bromine in silver at 900 K; ML-r²SCAN; grain boundary segregation free energy -0.49 eV
yttrium in molybdenum at 450 K; ML-r²SCAN; grain boundary segregation free energy -1.46 eV
oxygen in molybdenum at 550 K; ML-r²SCAN; grain boundary segregation free energy -2.69 eV
niobium in gold at 550 K; ML-r²SCAN; grain boundary segregation free energy -0.20 eV
yttrium in silver at 750 K; ML-r²SCAN; grain boundary segregation free energy -0.38 eV
nitrogen in cobalt at 800 K; ML-r²SCAN; grain boundary segregation free energy -0.59 eV
fluorine in copper at 700 K; ML-r²SCAN; grain boundary segregation free energy -0.92 eV
zinc in aluminum at 550 K; ML-r²SCAN; grain boundary segregation free energy -0.16 eV
Ga in Ru at 900 K; ML-r²SCAN; grain boundary segregation free energy -0.53 eV
phosphorus in copper at 750 K; ML-r²SCAN; grain boundary segregation free energy -0.84 eV
ruthenium in gold at 850 K; ML-r²SCAN; grain boundary segregation free energy -0.11 eV
iodine in rhodium at 750 K; ML-r²SCAN; grain boundary segregation free energy -1.29 eV
Te in Ti at 750 K; ML-r²SCAN; grain boundary segregation free energy -0.44 eV
thallium in copper at 850 K; ML-r²SCAN; grain boundary segregation free energy -0.72 eV
oxygen in silver at 700 K; ML-r²SCAN; grain boundary segregation free energy -0.34 eV
tantalum in rhodium at 650 K; ML-r²SCAN; grain boundary segregation free energy -0.18 eV